Machine-learning estimates, not calculations

Crystal  Method  Remark  W_sep [J m-2]
Li(110) on TiC(001) (rock salt structure)  ML-r²SCAN+rVV10  this method has passed no lab check, and failed one on pairs that react  1.8
fcc Cu (100)/orthorhombic BaAu2P4 (001) junction  ML-r²SCAN+rVV10  this method failed a lab check: work of separation  2.1
F-43m GaP(100) on I4/mmm Ba2PbO4(001)  ML-r²SCAN+rVV10  -  1.1
bcc Ta (100)/anti-ThCr2Si2-type La2BiO2 (103) junction  ML-r²SCAN+rVV10  -  2.3